Surrogate-model predictions

- monoclinic HfO2 (P21/c), Ag on Hf's site next to W on Hf's site: ML-estimated HSE06 binding energy of the complex for Ag_Hf^3- + W_Hf^+ ⇌ (Ag_Hf–W_Hf)^2- (isolated defects minus complex) 0.96 eV